Learned estimates of DFT results for real and hypothetical materials (not first-principles results).

According to ML-DFT-r2SCAN, TiPtSn (Pnma) has a spin-orbit-corrected formation energy per atom of -0.63 eV/atom.